Compound, Symmetry, Case, Functional, off-diagonal contribution to lattice thermal conductivity in percent
Sr9Cu2Zn4O14, C2/m, at 300 K, ML-r2SCAN, 14.1
nitryl fluoride, "C2/c, no. 15", at a temperature of 300 K, ML-r2SCAN, 12.1
AlIO2Sr, "Cmcm, no. 63", at a temperature of 300 K, ML-r2SCAN, 3.8
Ga2O6Se, "P321, no. 150", at a temperature of 300 K, ML-r2SCAN, 5.8
Al2O6SiSr, "C2/c, no. 15", at a temperature of 300 K, ML-r2SCAN, 19.8
O6SbSr2Y, "C2/m, no. 12", at a temperature of 300 K, ML-r2SCAN, 14.9
La4Hf3O12 (lanthanum hafnium oxide), "P-1, no. 2", at a temperature of 300 K, ML-r2SCAN, 8.9
Br6K2O18Ti, "R-3, no. 148", at a temperature of 300 K, ML-r2SCAN, 33.3
AgCa2GaS4 (silver calcium gallium sulfide), "I-42m, no. 121", at a temperature of 300 K, ML-r2SCAN, 22.8
Bi3IrO6 (bismuth iridium oxide), "R-3, no. 148", at a temperature of 300 K, ML-r2SCAN, 16.6
Al3CuS2Se2, "P21, no. 4", at a temperature of 300 K, ML-r2SCAN, 2.2
InMn2Sb3Se8, "R-3m, no. 166", at a temperature of 300 K, ML-r2SCAN, 20.6